Predictions of a model fitted to DFT for real and hypothetical materials (not calculations).

| formula | space group | functional | birefringence (λ = 589 nm) |
|---|---|---|---|
| K$_5$GeAs$_3$ | Pnma | ML-r²SCAN+rVV10 shifted to the HSE06 gap | 1.03 |
| Ba3CaS4 | Cmmm | ML-r²SCAN+rVV10 shifted to the HSE06 gap | 0.0034 |
| K$_4$Cu$_2$SbAs | P2$_1$/m | ML-r²SCAN+rVV10 shifted to the HSE06 gap | 0.89 |
| Sr2Mn3(HAsO4)2(AsO4)2 | P21/c | ML-r²SCAN+U shifted to the HSE06 gap | 0.027 |
| Sr2AsI | R-3m | ML-r²SCAN+rVV10 shifted to the HSE06 gap | 0.048 |
| K$_4$SiO$_5$ | Cccm | ML-r²SCAN shifted to the HSE06 gap | 0.029 |
| Ac(SO$_4$)(OH) | P2$_1$/c | ML-r²SCAN shifted to the HSE06 gap | 0.0125 |
| Ac$_2$TiO$_5$ | Pna2$_1$ | ML-r²SCAN shifted to the HSE06 gap | 0.027 |
| Ir$_2$CuFeF$_6$ | C2/m | ML-r²SCAN shifted to the HSE06 gap | 0.78 |
| Y$_3$Bi$_2$At$_5$Se$_2$S$_3$ | Pmmn | ML-r²SCAN+rVV10 shifted to the HSE06 gap | 0.41 |
| KCuMgS$_2$ | Cmme | ML-r²SCAN shifted to the HSE06 gap | 0.067 |
| Ca$_4$DyRhSeO$_{10}$ | C2/m | ML-r²SCAN shifted to the HSE06 gap | 0.086 |
| InHgS$_3$ | C2/m | ML-r²SCAN+rVV10 shifted to the HSE06 gap | 0.49 |
| Si$_{16}$H$_{12}$N$_3$O$_4$Re | I4$_1$/acd | ML-r²SCAN+rVV10 shifted to the HSE06 gap | 0.083 |
| Rb₃Sr₂Te₆U | C2/m | ML-r²SCAN+rVV10 shifted to the HSE06 gap | 0.28 |
| Rb$_3$Ba$_3$AsP$_2$ | P$\bar{6}$2m | ML-r²SCAN+rVV10 shifted to the HSE06 gap | 0.249 |